Surrogate-model predictions

Fd-3m TiW(110) [bcc (110)]/P4<sub>2</sub>/mnm FeF<sub>2</sub>(110) interface / surrogate r2SCAN+rVV10 (remark: this method failed a lab check: work of separation) / interfacial work of separation: 2.12 J/m²